Estimates for ideal, clean interfaces

crystal, method, remark, W_sep [J m⁻²]
Fm3̄m Rh (111) on top of Imm2 SrSi₆N₈ (010), surrogate r²SCAN+rVV10, this method failed a lab check: work of separation, 3.03
Pm3̄m PrHg (111) on top of Pa3̄ MgSe₂ (100), surrogate r²SCAN+rVV10, this method failed a lab check: work of separation, 2.77
P63/mmc Ho(0001) on Pm-3m YZn(100), surrogate r²SCAN+rVV10, -, 2.72
ruthenium diboride-type OsB₂ (110)–Pb (111) interface, surrogate r²SCAN+rVV10, "this method has passed no lab check, and failed one on pairs that react", 1.49